# Machine-learning estimates

- Gd6CoTe2 [P-62m]: ML-DFT-HSE06 estimated band gap E$_{g}$ 0.00 eV